orthorhombic Ba₆Ca₂Ge₂Bi₅ (space group Amm2) was studied in ML-HSE06, where its estimated band gap equals 0.00 eV.

trigonal Fr₃RbYb₃GaF₈ (space group P-3) was studied in ML-HSE06+D3, where its estimated band gap equals 1.10 eV.